Values estimated by a neural network (not calculations):

[ML-r2SCAN meta-GGA] Na2Li3AlS4 (sodium lithium aluminum sulfide) (space group Ibam): m_h* = 1.54 m0
[ML-HSE06 hybrid DFT] Ca3MoO6 (calcium molybdenum oxide) (space group R-3), calcium-site lanthanum (La_Ca) (remark: further charges may be stable): (0/+) thermodynamic transition level above the valence band edge = 3.25 eV
[ML-r²SCAN+rVV10] film of B2 ErMg(110) on orthorhombic Sb2Se3(100) (remark: this method failed a lab check): work per unit area to separate the interface into two free surfaces = 2.66 J/m^2
[ML-r²SCAN+rVV10] Hf2TlCdS4 (hafnium thallium cadmium sulfide) (space group Fm-3m), (210) surface: WF = 3.76 eV
[ML-r²SCAN+U and HSE06] Sr3BaNi2W2O12 (space group P1): static dielectric constant κ = 20.3
[ML-HSE06 hybrid DFT] B2In2Ga2Te9 (space group P-4): estimated E_gap = 1.51 eV
[ML-HSE06 + spin-orbit coupling] AlxGa1−xP (x = 0.375)–AlxGa1−xP (x = 0.1875) heterointerface on a (001) Al0.8125Ga0.1875P substrate (remark: this method failed a lab check): ΔE_v (first layer relative to the second layer) = -0.12 eV
[ML-r²SCAN+rVV10 with HSE06 band edges] R-3 CaSnF6(01-12) on I41/a CaWO4(001): ΔE_v (film relative to the substrate) = -2.43 eV
[ML-r²SCAN+rVV10 with HSE06 band edges] defect chalcopyrite ZnAl2Se4(001) on tetragonal AgAuF4(100): ΔE_v (film relative to the substrate) = 0.97 eV
[ML-r²SCAN, from the Fermi surface] Y8RhGe3Te4 (space group Pm): mean intraband plasma frequency = 1.75 eV
[ML-r2SCAN meta-GGA] Ca3MnAl3In6Rh (space group P63mc): heat of formation = -0.43 eV atom⁻¹
[ML-r2SCAN meta-GGA] (101)-oriented intermetallic W2FeOsSn2 surface (space group I-42d): WF = 4.45 eV